A fitted model's guesses for possibly hypothetical materials

Compound, Space group, Case, Method, Remark, Transition level below conduction band (+1/0) [eV]
orthorhombic magnesium germanium nitride (MgGeN2), "Pna21, No. 33", point defect Cu_Mg, ML-r2SCAN with HSE06 band edges, further charges may be stable, 3.65
RuAl2, Fddd, Ge on Al's site, ML-HSE06, further charges may be stable, 0.00
CsSb2Se3, Pnma, As on Se's site, ML-HSE06, further charges may be stable, 1.23
orthorhombic ordered Sn0.25Ge0.75O2, "Immm, No. 71", point defect As_Ge, ML-DD-RSH-CAM, further charges may be stable, 0.54
monoclinic IrLuO4, "C2/m, No. 12", vanadium-for-iridium substitution, ML-r2SCAN with HSE06 band edges, further charges may be stable, 1.07
chalcopyrite lithium aluminum telluride, -, point defect Ga_Al, ML-r2SCAN+rVV10 with HSE06 band edges, further charges may be stable, 3.08
BaSO3, P21/m, La on Ba's site, ML-r2SCAN with HSE06 band edges, further charges may be stable, 1.68
In3SbSe6, P-1, Sn on In's site, ML-DD-RSH-CAM, further charges may be stable, 0.42
CuSO4, C2/c, N on O's site, ML-r2SCAN with HSE06 band edges, further charges may be stable, 3.43
Y3Fe5O12, Ia-3d, Y on Fe's site, ML-r2SCAN with HSE06 band edges, further charges may be stable, 3.09
Sn2SiSe4, Pnma, I on Se's site, ML-HSE06, further charges may be stable, 0.24
rhombohedral VRh3Na4S8, "R-3m, No. 166", point defect Vac_Na, ML-r2SCAN with HSE06 band edges, further charges may be stable, 1.53
luzonite-type In0.25Ga0.75As, -, point defect As_In, ML-DD-RSH-CAM, further charges may be stable, 0.17
Sr2Bi2O7, Imma, Cl on O's site, ML-HSE06, further charges may be stable, 0.00
monoclinic tritin tetroxide (Sn3O4), "P21/c, No. 14", point defect S_O, ML-HSE06, further charges may be stable, 2.34
orthorhombic cadmium diphosphide, -, point defect Se_P, ML-DD-RSH-CAM, further charges may be stable, 0.67
Hg2ZnS3, Cmc21, Br on S's site, ML-HSE06, further charges may be stable, 0.02
monoclinic SnCdAg2SSe3, "Cm, No. 8", point defect I_Se, ML-r2SCAN+rVV10 with HSE06 band edges, further charges may be stable, 0.00
monoclinic PuNp2Ba3O9, "C2/m, No. 12", point defect Cl_O, ML-r2SCAN with HSE06 band edges, further charges may be stable, 0.94
tetragonal FeInCu2Te4, "I-4, No. 82", point defect Sn_In, ML-HSE06, further charges may be stable, 0.40
rhombohedral indium gallium zinc oxide (ZnInGaO4), "R3m, No. 160", point defect Al_In, ML-HSE06, further charges may be stable, 2.68
MgCdS2, Pmc21, interstitial S, ML-r2SCAN with HSE06 band edges, further charges may be stable, 2.61
orthorhombic magnesium silicon nitride (MgSiN2), "Pna21, No. 33", point defect V_N, ML-r2SCAN with HSE06 band edges, further charges may be stable, 1.78
Ga4GeO8, C2/m, Se on O's site, ML-r2SCAN with HSE06 band edges, further charges may be stable, 2.72
monoclinic Mg3Se2S, "Cc, No. 9", point defect S_Mg, ML-r2SCAN+rVV10 with HSE06 band edges, further charges may be stable, 2.86
orthorhombic Ag2GeS3, "Amm2, No. 38", point defect As_Ge, ML-HSE06, further charges may be stable, 0.86
monoclinic Mg2BaS4, "P21/m, No. 11", point defect V_S, ML-r2SCAN with HSE06 band edges, further charges may be stable, 2.22
monoclinic RbSb2, "C2/m, No. 12", point defect W_Sb, ML-r2SCAN+rVV10 with HSE06 band edges, further charges may be stable, 0.53
monoclinic AuAgO2, "P21/c, No. 14", point defect H_i, ML-r2SCAN with HSE06 band edges, further charges may be stable, 0.14
cubic ordered CdTe0.75Se0.25, "P-43m, No. 215", point defect H_i, ML-HSE06, further charges may be stable, 0.02
triclinic CaBi6O20P4, "P-1, No. 2", point defect N_O, ML-r2SCAN with HSE06 band edges, further charges may be stable, 4.16
monoclinic K6H2ClF3, "C2/m, No. 12", point defect V_H, ML-r2SCAN with HSE06 band edges, further charges may be stable, 2.18